| crystal | space group | theory | cell volume per atom [Å^3/atom] |
|---|---|---|---|
| TiBa2S4 | No. 62 | ML-r²SCAN+rVV10 | 27.5 |
| ZrNiSb | Cmcm | ML-r²SCAN+rVV10 | 18.4 |
| RuNbGe | No. 46 | ML-r²SCAN | 15.3 |
| Co2Nb6N | No. 12 | ML-r²SCAN | 14.9 |